Compound  Method  Remark  Work of separation W_sep [J/m²]
two-layer NiI2  ML-r²SCAN+rVV10  this method failed a lab check  0.228
two-layer TaPd2Te2  ML-r²SCAN+rVV10  this method failed a lab check  0.374
bilayer GaGeTe  ML-r²SCAN+rVV10  this method failed a lab check  0.251
two-layer YCBr  ML-r²SCAN+rVV10  this method failed a lab check  0.226
two-layer InI3  ML-r²SCAN+rVV10  this method failed a lab check  0.185
two-layer Lu2Te2O9  ML-r²SCAN+rVV10  this method failed a lab check  0.456
bilayer TiTaS4  ML-r²SCAN+rVV10  this method failed a lab check  0.339
two-layer CoPtS4  ML-r²SCAN+rVV10  this method failed a lab check  0.683
two-layer PdI2O6  ML-r²SCAN+rVV10  this method failed a lab check  0.803
two-layer CaMgSb2Se6  ML-r²SCAN+rVV10  this method failed a lab check  0.299
two-layer Ni2AsSe2  ML-r²SCAN+rVV10  this method failed a lab check  0.415
two-layer Zr2PTe2  ML-r²SCAN+rVV10  this method failed a lab check  0.361
two-layer ThTe2  ML-r²SCAN+rVV10  this method failed a lab check  0.255
two-layer Ta2CS2  ML-r²SCAN+rVV10  this method failed a lab check  0.385
two-layer CrI3  ML-r²SCAN+rVV10  this method failed a lab check  0.212
two-layer SnP2S6  ML-r²SCAN+rVV10  this method failed a lab check  0.245